Estimated by a model fitted to DFT

{"formula": "Y2O3", "sg": "Ia-3", "case": "interstitial Mn diffusion, bixbyite, charge +4", "xc": "ML-r2SCAN", "kinetic barrier to long-range diffusion [eV]": 1.74}
{"formula": "wurtzite AlN", "sg": "P63mc", "case": "Fe substituting for Al next to one K atom in place of a host Al atom", "xc": "estimated HSE06", "pair binding energy (Fe_Al(0) + K_Al(-2) → Fe_Al–K_Al(-2)) [eV]": 0.35}
{"formula": "ZrO2", "case": "interstitial N, q = -1, tetragonal", "xc": "ML-r2SCAN", "long-range migration barrier [eV]": 1.13}
{"formula": "Al2O3", "sg": "R-3c", "case": "Sb migration by the interstitial mechanism, corundum, charge +1", "xc": "ML-predicted r2SCAN", "migration barrier [eV]": 2.09}
{"formula": "HfZrO4", "sg": "Pc", "case": "first-neighbour pair formed by Be on the Zr sublattice and a single Ta atom replacing Hf, an ordered alloy", "xc": "estimated HSE06", "remark": "shallow levels aren't counted", "E(+3/+2) − E_VBM [eV]": 0.34}
{"formula": "HfO2", "sg": "Pca21", "case": "Fe_Hf-V_O complex", "xc": "ML-estimated HSE06", "remark": "shallow levels aren't counted", "position of the +1/0 level above the VBM [eV]": 2.63}
{"formula": "alpha-quartz SiO2", "sg": "P3221", "case": "single Sb atom replacing Si with substitutional As on the O site as its nearest neighbour", "xc": "estimated HSE06", "binding energy (positive if they attract) (As_O(-1) + Sb_Si(+1) → As_O–Sb_Si(0)) [eV]": 3.05}
{"formula": "4H-SiC", "sg": "P63mc", "case": "Sb on C's site next to vanadium (V, which isn't a vacancy) on Si's site", "xc": "ML-hybrid DFT (HSE06)", "binding energy (positive if they attract) (Fermi level at the conduction band's bottom) [eV]": 1.27}
{"formula": "rutile SnO2", "sg": "P42/mnm", "case": "N_O-Re_Sn pair", "xc": "estimated HSE06", "pair binding energy (N_O(0) + Re_Sn(+2) → N_O–Re_Sn(+2)) [eV]": 1.47}
{"formula": "silicon", "case": "Co_i-H_i pair", "xc": "ML-HSE06", "pair binding energy at total charge 0 [eV]": 1.27}
{"formula": "zinc-blende InP", "case": "extra Cu atom between lattice sites immediately neighbouring substitutional Al on the In site", "xc": "ML-estimated HSE06", "E_B (neutral) [eV]": 0.06}
{"formula": "cubic BN", "case": "nearest-neighbor pair of a hydrogen atom at an interstitial site and zirconium substituting for boron", "xc": "estimated HSE06", "equilibrium binding energy at mid-gap [eV]": 0.41}
{"formula": "germanium", "case": "nearest-neighbor pair of substitutional Pt on the Ge sublattice and a Bi atom occupying a Ge site", "xc": "ML-estimated HSE06", "remark": "shallow levels aren't counted", "CBM-referenced depth of ε(+1/0) [eV]": 0.55}
{"formula": "wurtzite GaN", "case": "Cl_N substitution next to Ta on the Ga site", "xc": "ML-HSE06", "binding energy (positive if they attract) (between neutral defects) [eV]": 0.67}
{"formula": "Ga2O3", "sg": "C2/m", "case": "migration of interstitial Al, β-phase, charge +1", "xc": "ML-r2SCAN", "migration energy [eV]": 1.13}
{"formula": "zincite (ZnO)", "case": "substitutional Ba on the Zn site paired with F at an interstitial site at nearest-neighbour distance", "xc": "ML-predicted HSE06", "binding energy with the Fermi level at mid-gap [eV]": 0.64}
{"formula": "2H-WSe2", "case": "substitutional Nb on the W site adjacent to Sc on the W sublattice", "xc": "estimated HSE06", "fixed-charge binding energy (q = -2) [eV]": -0.52}